crystal  method  remark  Young's modulus (Y) [GPa]
glassy N₇₃Ga₁₇Al₁₀  ML-DFT-r2SCAN  a learned potential made the glass; the modulus is about 15% above a fully relaxed glass's  87
amorphous In66Sb27Lu7 oxide  ML-r2SCAN+rVV10  a learned potential made the glass  107
glassy AlO₀.₇₉₇N₀.₄₆₈  ML-r2SCAN+rVV10  a learned potential made the glass  192
glassy 58.6SiO₂-36.6MgO-4.7Li₂O (mol%)  ML-r2SCAN+rVV10  a learned potential made the glass  84
amorphous Zn76Ta24 oxide  ML-r2SCAN+rVV10  a learned potential made the glass  91
glassy 47ZrO₂-35TiO₂-18HfO₂ (mol%)  ML-r2SCAN+rVV10  a learned potential made the glass  136
melt-quenched amorphous Fe₇₂B₂₃W₅  ML-DFT-r2SCAN  a learned potential made the glass; the modulus is about 15% above a fully relaxed glass's  187
glassy As₅₃Ga₁₈Te₂₉  ML-r2SCAN+rVV10  a learned potential made the glass  30
melt-quenched amorphous Ga₄₂Hf₅₈  ML-r2SCAN+rVV10  a learned potential made the glass  115
amorphous Ge22Pb13F48Se17  ML-r2SCAN+rVV10  a learned potential made the glass  36
glassy Ge₃₄As₄₁Se₂₅  ML-r2SCAN+rVV10  a learned potential made the glass  35
glassy Ge₄₃Sb₁₂S₄₅  ML-r2SCAN+rVV10  a learned potential made the glass  35
glassy 36.4Al₂O₃-28.9B₂O₃-34.7GeO₂ (mol%)  ML-r2SCAN+rVV10  a learned potential made the glass  82
glassy Ti₄₅Sb₂₁Se₃₄  ML-r2SCAN+rVV10  a learned potential made the glass  62
amorphous Te62B38 oxynitride with 38% N  ML-r2SCAN+rVV10  a learned potential made the glass  50
amorphous P60B24Ba10C6  ML-DFT-r2SCAN  a learned potential made the glass; the modulus is about 15% above a fully relaxed glass's  56